Throughout this document, values are a machine-learned model's estimates of what the named functional would produce, not calculations or measurements. Some random noise has been added.

Going by ML-predicted HSE06, the pairwise binding energy for a complex of the Sc interstitial and an interstitial Pd atom at nearest-neighbour separation in SiGe (F-43m) (remark: all defects neutral) should be about 0.8 eV.
Applied to a pair of adjacent defects in germanium comprising an extra Cu atom between lattice sites and Sb on the Ge sublattice, ML-predicted HSE06 gives the association energy (energy released on pairing, with all species neutral) as 0.15 eV.
For the stepwise interstitial binding energy of an interstitial Li atom trapped by a complex of one vacancy and two Ga on adjoining lattice sites in Si (Fd-3m) (remark: all defects neutral), ML-predicted HSE06 yields about 1.36 eV.
ML-predicted HSE06 predicts the binding energy (cost of moving the two defects far apart, all species neutral) for the nearest-neighbour configuration of Sc on the Si sublattice and the P-on-Ge substitution in SiGe to be 2.0 eV.
Property: binding energy (cost of moving the two defects far apart, all species neutral); system: an interstitial B atom next to one H atom in an interstitial position in SiGe, ordered as zinc blende (the real alloy is random); ML-predicted HSE06 value: 2.38 eV.
